Estimates, from a fitted model

Each compound, then its ML-estimated in-plane lattice constant [ångströms]
Pr0.05Ce0.95Zn0.8Sb2 (P4/nmm, #129) = 5.129
K2CoBr0.16Cl3.84 (P4/mmm, #123) = 6.026
K7LiW4O16 (P6_3mc, #186) = 8.32
Zn0.93Cu0.07Cr2O4 (Fd-3m, #227) = 8.45
ZnAl9N (R-3m, #166) = 7.66
AlH9C3 (P4_2/n, #86) = 10.64
YHF (R-3m, #166) = 3.789
RbSn0.98Si0.02 (I4_1/acd, #142) = 13.45
HfSeO (P4/nmm, #129) = 4.044
SrFe2 (Fd-3m, #227) = 7.51
InLiN4Si2 (R-3m, #166) = 4.515
Ni0.28Cu0.72Co2S4 (Fd-3m, #227) = 9.72
Li3H5Ni (P4/mbm, #127) = 6.42
YbSi2Ni0.15Rh1.85 (I4/mmm, #139) = 4.139
Cu0.94Ag0.06 (Fm-3m, #225) = 5.567
AgPS2 (R-3m, #166) = 6.277
K2Zr3SF12 (R-3m, #166) = 6.52
Ca1.78Zn0.22Si (Fm-3m, #225) = 8.17
Ir0.73Nb0.27 (Fm-3m, #225) = 4.242
CeSb2Mo2C (P4/mmm, #123) = 4.883
SrPr2S0.12Se3.88 (I-43d, #220) = 9.85
RbSr3LuO6 (R-3c, #167) = 7.96
Fe1.25Ge0.02Si0.98 (P213) = 6.87
SrAlSnH (P3m1, #156) = 4.427
SbPdO (F-43m, #216) = 6.39
CsLiCu3S4 (P-43m, #215) = 6.084
KGeP (P6_3mc, #186) = 3.913
Cs2SrSiO4 (I-42m, #121) = 8.21
NaCa2LaTi4O12 (I4/mcm, #140) = 5.927
MoNbFe (Im-3m, #229) = 4.320
Lu0.98In0.02VO4 (I4_1/amd, #141) = 7.07
Fe2.8V0.2Ge (Fm-3m, #225) = 6.301